Estimates, from a fitted model

Columns: ML-estimated band gap [eV]; ML-estimated room-temperature thermal conductivity [W/(m K)]
ScMgAsO is 1.60 4.37
CaRuSe$_{0.3}$O$_{2.7}$ is 0.34 2.43
Cd$_{0.2}$V$_{0.0009}$Se$_{1.7991}$ is 1.76 0.76
SSe$_4$TiV is 0.23 1.14
PtN$_4$S$_2$I$_2$ is 1.76 3.01
C$_{0.92}$Lu$_{0.08}$O is 4.60 4.11
KYSe$_4$ is 1.78 1.32
La$_2$Li$_2$GeS$_6$ is 3.07 1.22